Surrogate-model predictions

According to ML-predicted r2SCAN+rVV10, LaSn3 (110) with a Pd3B (001) overlayer has an ideal work of separation (W_sep) of 2.2 J m-2.
According to ML-predicted r2SCAN+rVV10, BaCu2S2 (001) with a CaGa2As2 (10-14) overlayer has an ideal work of separation (W_sep) of 1.4 J m-2.
At the ML-predicted r2SCAN+rVV10 level, Pmmn Cu3Sn(021) on P-3m1 Ni2In3(10-10) shows an ideal work of separation (W_sep) of 2.6 J m-2.
According to ML-predicted r2SCAN+rVV10, Ge (110) with a ThS2 (100) overlayer has an ideal work of separation (W_sep) of 1 J m-2.
At the ML-predicted r2SCAN+rVV10 level, CaSO4 (100) with a V3Sn (111) overlayer (remark: this method failed a lab check: work of separation) shows an ideal work of separation (W_sep) of 1 J m-2.
According to ML-predicted r2SCAN+rVV10, InS (100) with a Cu2S (101) overlayer has an ideal work of separation (W_sep) of 0.8 J m-2.
According to ML-predicted r2SCAN+rVV10, the interface between Zr (0001) and ζ-Fe2N-type Mo2C (110) (remark: this method has passed no lab check, and failed one on pairs that react) has a separation work of 4.8 J m-2.
At the ML-predicted r2SCAN+rVV10 level, SmSF (001) with a Pt3Si (10-1) overlayer (remark: this method failed a lab check: work of separation) shows an ideal work of separation (W_sep) of 1.2 J m-2.
According to ML-predicted r2SCAN+rVV10, Cmcm ZrGe2(010) on P6/mmm ThIr5(0001) has an ideal work of separation (W_sep) of 4.6 J m-2.
According to ML-predicted r2SCAN+rVV10, the interface between Ir (111) and K-terminated cubic perovskite-type KMgF3 (001) (remark: this method failed a lab check: a work of adhesion's change between two substrates) has a separation work of 0.4 J m-2.
At the ML-predicted r2SCAN+rVV10 level, Fm-3m TbTe(100) on P42/mnm Ti2N(110) shows an ideal work of separation (W_sep) of 2 J m-2.
At the ML-predicted r2SCAN+rVV10 level, R-3 BiI3(0001) on F-43m BeSe(111)A shows an ideal work of separation (W_sep) of 0.3 J m-2.